{"compound": "Nd2Pd3Ge5", "space_group": "Ibam", "method": "ML-r2SCAN", "minimum unscreened plasma energy over polarizations [eV]": 2.63}